Machine-learning estimates, not calculations

Task: estimate the ML-estimated HSE06 result for one C atom in place of a host O atom adjacent to Br on the O sublattice in polar orthorhombic HfO2.
Answer: binding energy when E_F lies at the conduction band's bottom 0.27 eV